Output of a DFT surrogate for possibly hypothetical materials:

We ran ML-DFT (r2SCAN) on rhombohedral erbium oxyfluoride and found that its S-wave velocity VS is 2.90 km s⁻¹.